Machine-learning estimates for real and hypothetical materials:

ML-r2SCAN+rVV10 run on Fm-3m Ar(100) on C2/m NbSb2(20-1) (remark: this method failed a lab check) finished: work of interfacial separation = 0.1 J/m^2
ML-r2SCAN+rVV10 run on RaBeI2Br2 in Pm finished: E_f = -1.6 eV atom⁻¹
ML-r2SCAN meta-GGA run on (11-20)-oriented La3MgBi5 surface in P6_3/mcm finished: WF = 3.7 eV
ML-r2SCAN+rVV10 run on hexagonal TiB2(10-11)/hexagonal RhTe(10-10) stack (remark: this method failed a lab check) finished: work of interfacial separation = 1.8 J/m^2